AlZn4InAg2TeS7 (Cm) by ML-r²SCAN => electronic polarizability αe 45.6 Å³ per formula unit